Output of a DFT surrogate for materials that may not exist (not calculations).

With an ML model of a dielectric-dependent hybrid with spin–orbit coupling, we obtain for the junction between β-Al1.5In0.25Ga0.25O3 and β-In0.5Ga1.5O3, strained to β-Al0.75In0.5Ga0.75O3 (010) (remark: this method failed a lab check) a conduction band step from β-Al1.5In0.25Ga0.25O3 to β-In0.5Ga1.5O3 of -1.34 eV.
Calculations on a CoPt contact on InAlAs2(001) with ML-r²SCAN yield an interface energy per unit area of 0.53 J/m^2.
Calculations on Mg2HfSe4 (P4_122) with ML-r²SCAN+rVV10, without spin-orbit coupling, over all directions yield a CBM effective mass of 0.57 mₑ.
With ML-HSE06, we obtain for C vacancy in C16H6O8Ba2 (C2/m) (remark: further charges may be stable) an acceptor ionization energy (0/1-) of 3.63 eV.
With ML-HSE06, we obtain for the (310) surface plane of Nb2IF4 (Im-3m) (from the bulk band edges) an ionization potential (IP) of 5.22 eV.
With ML-r²SCAN, we obtain for Ba3Ti5As3Pt2Rh2 (P3m1) an incompressibility of 81 GPa.
Calculations on Br in Ag at 700 K with ML-r²SCAN yield a grain-boundary segregation free energy ΔG_seg of -0.51 eV.
Calculations on MgGaTiN3 (P2_1) with ML-r²SCAN yield an incompressibility of 161 GPa.
With ML-RPBE, we obtain for the (20-1) surface plane of Ni7O8 (C2/m) a DFT (RPBE) adsorption energy for Cl* of 0.14 eV.
With ML-r²SCAN, we obtain for BiSb3Te6 (R-3m) a predicted energy gap of 0.43 eV.
With an ML model of a learned potential, we obtain for a-Ge17Sb26Te10S47 (at.%) a density (d) of 4.09 g/cm3.
With ML-GGA-PBEsol, we obtain for the (201) surface plane of Y5Sm2Co (C2/m) a surface energy γ of 0.94 J/m^2.